Formula	Symmetry	Case	Theory	Remark	Result
HfO2/crystalline ScNb interface	-	-	ML-r2SCAN	a learned potential made the glass	unrelaxed Wad 4.08 J m⁻²
Ba7PbRu16O48	No. 162	barium vacancy	ML-r²SCAN with HSE06 band edges	further charges may be stable	(0/−) level relative to the valence band maximum 0.50 eV
NbB/BeTe(001) contact	-	-	ML-r2SCAN	-	energy per unit interface area 1.82 J m⁻²
CoPd6Te	No. 225	-	ML-r2SCAN	-	estimated energy band gap 0.00 eV
Sc6Al4B9	No. 164	-	ML-r2SCAN	-	plasma frequency 3.44 eV
Li2CuSbS4	No. 25	-	ML-r²SCAN+rVV10	-	valence-band hole effective mass 1.41 mₑ
UHf4N6	R3m	-	ML-r2SCAN	-	K0 237 GPa
K2Zn2ThSe3S2	No. 63	-	ML-r2SCAN	-	K0 26.9 GPa
a-AlTaNbOx (Al:Ta:Nb = 79:14:7)	-	-	ML-r²SCAN+rVV10	a learned potential made the glass	energy of formation ΔEf -3.17 eV/atom
La3CoO6	No. 36	-	ML-r2SCAN	-	K0 116 GPa
P-1 Te3SeO8(001) deposited on Fdd2 Ag2O3(010)	-	-	ML-r²SCAN+rVV10	this method failed a lab check	work of interfacial separation 1.05 J m⁻²
Cu2MnTe2	P1	-	ML-r2SCAN	-	high-frequency dielectric constant ε∞ (r2SCAN) 13.1
ordered K1.5Na1.5ThO4	No. 9	thorium antisite on the potassium site, defect formation energy minimized over growth conditions	ML-r²SCAN with HSE06 band edges	further charges may be stable	formation energy for EF in the middle of the band gap 0.94 eV
NbAlZn4Pd2	P4/mmm	-	ML-r2SCAN	without LO-TO splitting	maximum zone-center phonon frequency (no LO-TO splitting) 292 1/cm
LaGa6Ag3Hg2O28	No. 1	-	ML-r2SCAN	-	formation energy -0.89 eV/atom
a-InSnAlOx (In:Sn:Al = 58:35:7)	-	-	ML-r2SCAN	a learned potential made the glass	dielectric constant κ (static) 15.3
CaTi4O8	C2/m	(10-1) surface	ML-PBEsol	-	E_surf 0.68 J m⁻²
Zn3Al2S6	No. 201	-	ML-r²SCAN+rVV10	without LO-TO splitting	maximum zone-center phonon frequency (no LO-TO splitting) 477 1/cm
Rb3La2AuS4	No. 11	substitutional strontium impurity at the rubidium site	ML-r²SCAN+rVV10 with HSE06 band edges	further charges may be stable	(0/−) level relative to the valence band maximum 1.62 eV
Sc2AlSe	No. 63	-	ML-r2SCAN	-	formation energy -1.13 eV/atom
Ba2SiP4	No. 122	-	ML-r2SCAN	-	formation energy -0.90 eV/atom
Cs4La3YS8	No. 166	-	ML-HSE06 with spin-orbit coupling	-	estimated energy band gap 3.13 eV
SCuZrSe3	No. 11	-	ML-r2SCAN	-	estimated energy band gap 0.00 eV
CaFeCoSb2	No. 123	-	ML-r2SCAN	-	estimated energy band gap 0.00 eV
ZrRhB2(101) surface	No. 62	-	ML-r2SCAN	-	vacuum work function 3.21 eV
HfO2/crystalline Re interface, interfacial oxygen 4.5 nm⁻²	-	-	ML-r2SCAN	a learned potential made the glass; this method failed a lab check	effective gate work function φm,eff 4.57 eV
Lu3Al2B3O12	No. 230	lutetium antisite on the aluminum site, defect formation energy minimized over growth conditions	ML-r²SCAN with HSE06 band edges	further charges may be stable	formation energy for EF in the middle of the band gap 1.34 eV
P4/mmm MnIr(101) deposited on P4_2/mnm TiO2(100)	-	-	ML-r²SCAN+rVV10	this method failed a lab check	work of interfacial separation 1.51 J m⁻²
P-3m1 SrZn2As2(10-11) on R-3m NaErS2(10-14)	-	-	ML-r²SCAN+rVV10	this method failed a lab check	work of interfacial separation 0.75 J m⁻²
Ag3Te2Se	No. 71	-	ML-r2SCAN	without LO-TO splitting	maximum zone-center phonon frequency (no LO-TO splitting) 149 1/cm
a-InPbOx (In:Pb = 67:33)	-	-	ML-r²SCAN+rVV10	a learned potential made the glass	Young's modulus 61 GPa
Ge2F2S	No. 12	substitutional bromine impurity at the fluorine site, defect formation energy minimized over growth conditions	ML-r²SCAN+rVV10 with HSE06 band edges	further charges may be stable	formation energy for EF in the middle of the band gap 0.82 eV